Machine-learning estimates, not calculations

Formula, Theory, Remark, W_sep [J m-2]
TaIr₃(111) with a CoPt(001) overlayer, ML-r2SCAN+rVV10, -, 4.8
P63/mmc Hf(0001) on P4/nmm BiOF(001), ML-r2SCAN+rVV10, this method failed a lab check: work of separation, 2.5
bcc W(111) with a Ti₃Al(0001) overlayer, ML-r2SCAN+rVV10, -, 4.8
rock salt-structured HfN(110)/Ce(111) interface, ML-r2SCAN+rVV10, "this method has passed no lab check, and failed one on pairs that react", 3.5
P63mc AlN(11-20) on R-3c LaAlO3(10-14), ML-r2SCAN+rVV10, -, 2.1
TiSi(001) with a hexagonal Co(101̄0) overlayer, ML-r2SCAN+rVV10, -, 3.5
Cr₃C(010) with an Ag₃Sn(100) overlayer, ML-r2SCAN+rVV10, -, 3.3
4H SiC(112̄0) with a SrCaSn(100) overlayer, ML-r2SCAN+rVV10, -, 1.4
I41/amd YSi2(101) on F-43m SiC(100), ML-r2SCAN+rVV10, this method failed a lab check: work of separation, 4
P63/m Nb3Se4(10-10) on I41md TaAs(001), ML-r2SCAN+rVV10, -, 2.1
BaGeF₆(112̄0) with an Y₂GeO₅(101̄) overlayer, ML-r2SCAN+rVV10, -, 0.8
Pd₃Te₂(110) with a Ni₃S₂(101̄1) overlayer, ML-r2SCAN+rVV10, -, 1.2
ScBO₃(101̄4) with a Rb₂SnCl₆(100) overlayer, ML-r2SCAN+rVV10, -, 0.3
K₂Se(111) with a Cs₂O(0001) overlayer, ML-r2SCAN+rVV10, -, 0.1
hexagonal Co(0001) with a Nb₃Au(100) overlayer, ML-r2SCAN+rVV10, -, 4
Ca₄As₂O(001) with an YOF(0001) overlayer, ML-r2SCAN+rVV10, -, 0.5